Estimates, from a fitted model

Columns: ML-estimated bulk modulus [gigapascals]; ML-estimated atomic volume Ω [Å³]; ML-estimated Debye temperature [K]; ML-estimated Young's modulus [GPa]; ML-estimated enthalpy of formation [eV per atom]
P21/c TaNSe = 76, 17.84, 269, 116, -1.02
RuSb2Zr6 = 120, 21.5, 301, 163, -0.71
K6Li5Cd3CoO10 = 55, 15.04, 325, 58, -1.61
Ge3W5 = 260, 15.02, 370, 284, 0.03
Ba3Mo0.9W0.1NbO8.5 (R-3m, rhombohedral) = 74, 15.13, 328, 106, -2.96
Pmn21 Al0.95Ga0.05HO2 = 160, 7.19, 976, 318, -2.56
Ca2GaO6Sb = 170, 11.41, 575, 227, -2.62
KO3Rb2 = 32, 20.9, 218, 29.6, -1.26
La0.96Fe0.85Mn0.15O3 = 160, 12.07, 452, 193, -2.85
In2Mo3N = 180, 15.66, 316, 211, -0.12
Br6Cl15Cs5Pd6S = 12, 30.5, 123, 14.7, -1.10
Ba2Cu3F2O4 (I4/mmm, tetragonal) = 71, 15.46, 311, 95, -2.07
NaSm(SiO3)2 = 90, 12.74, 493, 119, -3.27
BaRh3S4 = 80, 19.65, 277, 83, -0.91
OZn3Zr3 = 140, 16.06, 347, 188, -1.09
HgS0.1Se0.9 = 56, 27.4, 144, 39.1, -0.23